Within ML-DFT (r2SCAN), HgI3NdO15P2 (P-1, #2) is found to have a strongest infrared line of 903 cm-1. Within ML-r2SCAN+U and HSE06, F12FeK2ScTl2 (P-1, #2) is found to have a strongest infrared line of 437 cm-1. Within ML-DFT (r2SCAN), O9Rb2Si3Ti (P63/m, #176) is found to have a strongest infrared line of 908 cm-1. Within ML-DFT (r2SCAN), Bi2CaO6Os (P21/c, #14) is found to have a strongest infrared line of 397 cm-1. Within ML-r2SCAN+rVV10 and r2SCAN, Ga2Se4Sr (Cccm, #66) is found to have a strongest infrared line of 215 cm-1. Within ML-r2SCAN+U and HSE06, CrGdN3 (Pnma, #62) is found to have a strongest infrared line of 636 cm-1. Er2O7Zr2 (Fd-3m, #227) was studied in ML-DFT (r2SCAN), where its strongest infrared line equals 319 cm-1. O5S2Zn (Cmcm, #63) was studied in ML-r2SCAN+U and PBEsol+U, where its strongest infrared line equals 878 cm-1. Within ML-DFT (r2SCAN), ordered Mg0.25Zn0.75O (Pmn21, #31) is found to have a strongest infrared line of 428 cm-1. Within ML-r2SCAN+U+rVV10 and PBEsol+U, Br3MnTl (Pnma, #62) is found to have a strongest infrared line of 129 cm-1. Within ML-DFT (r2SCAN), ordered Mg2.5Zn0.5Sb2 (I212121, #24) is found to have a strongest infrared line of 206 cm-1. AgAlCaF6 (P-31c, #163) was studied in ML-DFT (r2SCAN), where its strongest infrared line equals 524 cm-1. Within ML-DFT (r2SCAN), K4CuU3O12 (Im-3m) is found to have a strongest infrared line of 524 cm-1. La2O9Si3 (P-1, #2) was studied in ML-DFT (r2SCAN), where its strongest infrared line equals 887 cm-1. Within ML-r2SCAN+U+rVV10 and HSE06, ordered FeBr1.5Cl0.5 (C2, #5) is found to have a strongest infrared line of 203 cm-1. Within ML-r2SCAN+rVV10 and r2SCAN, C6H12O4·H2O (C2) is found to have a strongest infrared line of 2477 cm-1.